Estimates, from a fitted model

For each compound: ML-estimated characteristic Debye temperature [K]; ML-estimated heat of formation [eV per atom]; ML-estimated highest Raman-active frequency [cm⁻¹]; ML-estimated bulk modulus [GPa]; ML-estimated atomic volume [Å³]
ZrSiPd$_{2}$ | 245 -0.90 288 155 15.72
SrTi$_{4}$(CoO$_{4}$)$_{3}$ | 604 -2.73 762 197 10.45
Nd$_{5}$Ga$_{3}$ | 206 -0.56 165 52 27.7
Y$_{2}$Co$_{12}$Al$_{7}$ | 470 -0.41 385 141 13.51
Mn$_{3}$PtAl | 364 -0.40 337 121 14.41
Mn2Sb0.89Ge0.11 | 253 -0.11 251 61 17.38
NbTi5 | 311 0.00 262 108 17.58
CdNi$_{3}$Si | 337 -0.36 381 158 12.65
CrSCl | 296 -1.16 393 20.0 20.0
KAs$_{2}$ | 185 -0.41 289 18.2 30.8
ZrY$_{2}$Ga$_{4}$ | 344 -0.73 250 87 20.6
Tl(RhSe)2 (I4/mmm) | 181 -0.33 252 55 20.3
ScB2C | 926 -0.65 1384 179 9.53
Sc3Si3Co2 | 513 -0.86 411 126 15.73
Pd$_{6}$W$_{6}$N (Fd$\bar{3}$m) | 324 -0.11 443 309 14.21
Mo$_{0.4}$Ir$_{1.6}$ | 414 -0.21 211 342 14.26
Nb$_{0.42}$Mo$_{0.58}$ | 386 -0.12 272 225 16.44
LaNi$_{2}$B$_{2}$N (I4/mmm) | 458 -0.73 945 176 11.76
YCuSb2 | 223 -0.71 183 75 22.5
Sm$_{2}$Hf$_{2}$O$_{7}$ | 459 -3.84 768 175 13.51
HoCd$_{2}$ | 219 -0.38 149 63 23.8
MgSb$_{2}$ | 208 -0.27 253 34.5 30.4
BaLaSm3CuTe9 | 190 -1.43 189 45.6 31.5
Na$_{3}$CBr$_{4}$Cl$_{3}$ | 150 -1.16 932 12.3 27.3